Rough figures, taken from calculations and perturbed at random

Crystal & Symmetry & Case & Method & Remark & Result \\
\hline
Ga2O3 & C2/m & Si_Ga–V_Ga complex in the -2 charge state, β-phase & approximate r2SCAN & r2SCAN's barrier changed by +0.40 eV from the smaller supercell to the larger, so it may not be converged in the cell's size & migration barrier (within the (1 0 0) plane) 3.46 eV \\
Mo & Im-3m & W substituting Mo and migrating via a Mo vacancy, bcc & approximate r2SCAN & - & long-range migration barrier (in all three dimensions) 1.63 eV \\
WSe2 & - & Ru_int(0), bulk 2H, unpaired electrons: 2 & approximate HSE06 & - & migration barrier (within the (0 0 1) plane) 1.28 eV \\
cubic BN & - & Sn interstitial with charge +2 & approximate r2SCAN & - & migration barrier (in all three dimensions) 7.38 eV \\
ZnTe & F-43m & Si hopping via vacancies, zinc-blende, on Zn's site, paired with a vacancy of Zn, charge 0 & approximate HSE06 & - & activation energy for migration (in all three dimensions) 2.24 eV \\
TiO2 & P42/mnm & interstitial Ag [+1], rutile & approximate HSE06 & - & migration barrier (along [0 0 1]) 0.81 eV \\
ZnO & - & Cr(i), q = +3, wurtzite, unpaired electrons: 3 & approximate r2SCAN & - & migration barrier (within the (0 0 1) plane) 1.63 eV \\
ZrO2 & P21/c & Ti migration by the interstitial mechanism, monoclinic, charge +4 & approximate HSE06 & - & migration barrier (along [1 0 1]) 2.62 eV \\
Al2O3 & - & F atom at an interstitial site [+1], corundum & approximate HSE06 & At the highest saddle the closed shell isn't the lowest electronic state & energy barrier for diffusion (excluding formation) (within the (0 0 1) plane) 2.89 eV \\
SnO & P4/nmm & As_int^-1, tetragonal & approximate r2SCAN & - & migration enthalpy (within the (0 0 1) plane) 0.79 eV \\
CaF2 & Fm-3m & migration of interstitial Ti, fluorite-type, charge +2, unpaired electrons: 2 & approximate r2SCAN & - & migration barrier (in all three dimensions) 3.8 eV \\
MoS2 & P63/mmc & O(i) carrying total charge 0, bulk 2H & approximate HSE06 & - & hopping barrier for long-range diffusion (within the (0 0 1) plane) 1.64 eV \\
rutile GeO2 & - & interstitially diffusing Ar [0] & approximate HSE06 & - & hopping barrier for long-range diffusion (along [0 0 1]) 0.5 eV \\
GaAs & F-43m & Ru migration by the interstitial mechanism, zinc-blende, charge 0, unpaired electrons: 2 & approximate HSE06 & The search reached its limit of time before it had tried every likely hop, so a lower path is likelier than usual & migration enthalpy (in all three dimensions) 0.81 eV \\
wurtzite AlN & - & O_i^0 & approximate r2SCAN & - & migration barrier (in all three dimensions) 1.42 eV \\
Sc2O3 & Ia-3 & Cr atom at an interstitial site with charge +3, bixbyite, unpaired electrons: 3 & approximate HSE06 & r2SCAN's barrier changed by -0.40 eV from the smaller supercell to the larger, so it may not be converged in the cell's size & migration barrier (in all three dimensions) 2.52 eV \\
β-Si3N4 & - & Br_int with charge +1 & approximate HSE06 & - & energy barrier for diffusion (excluding formation) (along [0 0 1]) 0.6 eV \\
ZnSe & F-43m & B migration by the interstitial mechanism, zinc-blende, charge +1 & approximate r2SCAN & - & activation energy for migration (in all three dimensions) 0.61 eV \\
HfO2 & P21/c & Al migration by the interstitial mechanism, monoclinic, charge +3 & approximate HSE06 & - & migration barrier (within the (1 0 0) plane) 2.05 eV \\
Si & - & Sn(Si) diffusing via V(Si) with charge 0, diamond-cubic & approximate r2SCAN & In r2SCAN, at the lowest form, the triplet lies only +0.04 eV from the closed shell before it relaxes, and it has a path only in the smaller cell & migration barrier (in all three dimensions) 1.63 eV \\
rock-salt MgO & - & -1 state of Au on interstitial sites & approximate r2SCAN & - & migration enthalpy (in all three dimensions) 0.77 eV \\
BeO & P63mc & P migration by the interstitial mechanism, wurtzite, charge -1 & approximate r2SCAN & - & kinetic barrier to long-range diffusion (in all three dimensions) 1.14 eV \\